ML estimates for possibly hypothetical materials:

Calculations on a-InGeOx (In:Ge = 78:22) with ML-DFT (r2SCAN) (remark: a learned potential made the glass) yield a static dielectric constant ε0 of 14.6.
Calculations on a-Ge–As–P–Se (11 at.% Ge, 18 at.% As, 5 at.% P and 66 at.% Se) with ML-DFT (r2SCAN) (remark: a learned potential made the glass) yield a static dielectric constant ε0 of 9.4.